Machine-learning estimates, not calculations

When the nearest-neighbour pair of H at an interstitial site and P occupying one O site in rutile SnO2 (P42/mnm) is calculated with ML-predicted HSE06, the binding energy (positive if they attract) (P_O(+3) + H_i(+1) → P_O–H_i(+4)) is -0.61 eV.
We ran estimated HSE06 on the N_S-K_i complex in bulk 2H-WS2 and found that its binding energy (positive if they attract) (Fermi level at the conduction band's bottom) is 0.75 eV.
When Zn on Ga's site next to interstitial Cr in zinc-blende GaAs is calculated with estimated HSE06, the energy gain upon Zn_Ga(-1) + Cr_i(+1) → Zn_Ga–Cr_i(0) is 0.51 eV.
We ran estimated HSE06 on a Li atom at an interstitial site beside a Si_Zn substitution in wurtzite ZnO (P63mc) and found that its neutral-state association energy is -1.03 eV.
When the P_Hf substitutional defect with the H interstitial as its nearest neighbour in polar orthorhombic HfO2 is calculated with ML-HSE06, the binding energy (positive if they attract) (P_Hf(-1) + H_i(-1) → P_Hf–H_i(-2)) is 1.12 eV.
When the W_Al-N_i pair in wurtzite AlN (P63mc) is calculated with ML-predicted HSE06, the energy lowering upon pairing, W_Al(+2) + N_i(0) → W_Al–N_i(+2) is 2.11 eV.
When Be in place of one Mo atom next to interstitial H in bulk 2H-MoS2 is calculated with ML-predicted HSE06, the binding energy associated with Be_Mo(-1) + H_i(+1) → Be_Mo–H_i(0) is 1.27 eV.
We ran ML-estimated HSE06 on Ti on the Sc site beside S at an O site in bixbyite Sc2O3 and found that its fixed-charge binding energy for S_O(0) + Ti_Sc(-1) → S_O–Ti_Sc(-1) is 0.67 eV.
We ran ML-estimated HSE06 on a single Cu interstitial and C on the Al sublattice on neighbouring sites in α-Al2O3 and found that its pair binding energy at total charge -3 is 4.67 eV.
When Ag on Ge's site next to S on Ge's site in diamond-cubic Ge (Fd-3m) is calculated with estimated HSE06, the reaction energy gain for Ag_Ge(-1) + S_Ge(0) → Ag_Ge–S_Ge(-1) is 1.7 eV.
When Zr in place of one Mg atom beside Ga replacing a Mg atom in B1 MgO is calculated with ML-HSE06, the pair binding energy at total charge +3 is -0.71 eV.
When F on S's site next to Sb on Zn's site in zinc-blende ZnS is calculated with ML-HSE06, the complex binding energy, F_S(+1) + Sb_Zn(0) → F_S–Sb_Zn(+1) is 0.86 eV.